Values estimated by a neural network for possibly hypothetical materials (not simulated directly)

According to ML-r²SCAN, V on amorphous HfSiO4 (remark: a learned potential made the glass) has an unrelaxed work of separation of 2.49 J m-2.
According to ML-r²SCAN, Pd₄Ag₄Au₅ in No. 87 has a heat of formation of -0.10 eV atom⁻¹.